Estimates, from a fitted model

# ML-estimated longitudinal sound velocity [m/s]; ML-estimated incompressibility [GPa]; ML-estimated formation enthalpy [eV/atom]; ML-estimated melting point [K]
IrNi3H6 | 5428, 156, 0.02, 860
tetragonal Cu3InSe4 (I-42m) | 3909, 63, -0.35, 1100
GdB2Si3 | 6981, 132, -0.44, 1700
ZnSrC2O6 | 5883, 86, -2.11, 1300
CrSi0.72Ge0.28Te3 | 3127, 35.9, -0.30, 1000
ZnZrSb | 4757, 90, -0.63, 1600